Output of a DFT surrogate for possibly hypothetical materials (not calculations):

ML-r²SCAN run on Os2RuTa13Ti3 [#123] finished: ρλ product along the best axis = 7.9 ×10⁻¹⁶ Ω m²
ML-r²SCAN run on Gd2RuGa4Sn2 [I4/mmm] finished: ρλ product along the best axis = 17.9 ×10⁻¹⁶ Ω m²